Surrogate-model predictions for known or invented materials (not first-principles results)

Q: What does ML-r2SCAN+rVV10 with HSE06 band edges give for the P63/mmc zinc (0001)/I4/m CsAgO (101) interface (remark: this method failed a lab check)?
A: The n-SBH is 0.78 eV.